Machine-learning estimates, not calculations

GdScO3(100) (Pnma) on CaTiO3(100) (Pnma) by ML-predicted r²SCAN+rVV10 => work of separation 3.07 J/m²
Zr3Ge(100) (P42/n) on SrTl(100) (Pm-3m) by ML-predicted r²SCAN+rVV10 => work of separation 2.48 J/m²